compound, symmetry, case, theory, remark, result
Zn₃Ca₄, #166, -, ML-r2SCAN, -, bulk elastic modulus 29.9 GPa
ZrBi₂CaS₆, #166, -, ML-r2SCAN, -, low-frequency dielectric constant 45.8
Hg₄BaF₁₂, #229, -, "ML-r2SCAN+rVV10, from the Fermi surface", -, mean intraband plasma frequency 2.92 eV
Al₄Ni₁₅Ge, #123, -, ML-r2SCAN, -, formation energy -0.38 eV per atom
GaSiS₃, #12, -, ML-r2SCAN+rVV10, -, hole effective mass 1.25 m_0
SrMg₂As₂ (0001) (P3̄m1) covered by CoGa (110) (Pm3̄m), -, -, ML-r2SCAN+rVV10 with HSE06 band edges, this method failed a lab check, electron injection barrier 0.77 eV
Y3TaFe3As4P, P-3m1, -, ML-r2SCAN, -, plasma frequency 1.90 eV
melt-quenched amorphous GaGeAsSb (atomic ratio Ga:Ge:As:Sb = 39:6:16:39), -, -, ML-r2SCAN+rVV10, a learned potential made the glass, Young's modulus E 50.9 GPa
Pb (001)/BaO-ended BaZrO₃ (001), -, -, ML-r2SCAN+rVV10, this method failed a lab check, work of separation 0.44 J/m^2
InAgW, #194, "Ag–In antisite pair, charge: 0", ML-r2SCAN, -, formation energy of a close antisite pair 0.13 eV
Sn₆Fe₆Lu, #191, -, ML-r2SCAN, -, intrinsic resistivity at 300 K 88 μΩ-cm
(101)-oriented Zr₂PaYO₈ surface, #82, -, ML-r2SCAN, -, surface energy 1.31 J/m^2
KLiUSiO6, P42/m, -, ML-HSE06, -, predicted E_gap 4.27 eV
AlN (0001) with a GdB₆ overlayer, -, -, ML-r2SCAN, -, interfacial energy per unit area (γ_int) 2.14 J/m^2
melt-quenched amorphous AgGeS (atomic ratio Ag:Ge:S = 26:12:62), -, -, ML-r2SCAN+rVV10, a learned potential made the glass, Young's modulus E 30.8 GPa
Sn₃TiO₈, #71, Sr_Ti, ML-HSE06, further charges may be stable, ε(0/-1) − E_v 0.65 eV
Al₂LiPS₂, #36, -, ML-r2SCAN and r2SCAN+rVV10, -, high-frequency relative permittivity 4.93
Zn₄Sc₃Yb, #176, -, ML-r2SCAN, -, intrinsic resistivity at 300 K 52 μΩ-cm
IrTe₂/single-layer α-In₂Se₃ (octahedral In down) junction, -, -, ML-r2SCAN+rVV10, -, unrelaxed work of separation W_sep 0.33 J/m^2
(110)-oriented zinc germanium diarsenide surface, #122, -, ML-RPBE, -, ΔE_OH* (RPBE) 0.14 eV
ScGe₂PSe₆, #1, -, ML-r2SCAN+rVV10, -, formation energy -0.60 eV per atom
FeSiIr, #107, -, ML-r2SCAN, -, plasma frequency 4.84 eV
Zn (0001)/single-layer PbI₂ junction, -, -, ML-r2SCAN+rVV10, -, unrelaxed work of separation W_sep 0.26 J/m^2
Zr in Ru at 650 K, -, -, ML-r2SCAN, -, free energy of solute segregation to grain boundaries -0.63 eV
(010)-oriented Au₆YCa₅ surface, #71, -, ML-r2SCAN, -, workfunction 2.90 eV
Au (111)/MgWO₄ (1̄11), -, -, ML-r2SCAN+rVV10 with HSE06 band edges, -, electron injection barrier 1.20 eV
InBiLi₂Br₆, #30, -, ML-HSE06, -, predicted E_gap 2.63 eV
Ba3PtO, Pm-3m, (221) surface, ML-r2SCAN, -, surface energy 0.42 J/m^2
"Ga₀.₁₈₇₅In₀.₈₁₂₅P/CdSe₀.₄₃₇₅S₀.₅₆₂₅ heterostructure, strained to InP (001)", -, -, ML-HSE06+SOC, this method failed a lab check, valence band discontinuity ΔE_v (positive if higher in In₀.₈₁₂₅Ga₀.₁₈₇₅P) 0.61 eV
InLu₃P₂, #194, -, ML-r2SCAN, -, bulk elastic modulus 80 GPa
Ga₃AuNi₂, #123, -, ML-r2SCAN, -, bulk elastic modulus 149 GPa
LiBr (110) (Fm3̄m)/CuInTe₂ (001) (I4̄2d) junction, -, -, ML-r2SCAN+rVV10 with HSE06 band edges, -, valence band discontinuity ΔE_v (positive if higher in LiBr) -1.90 eV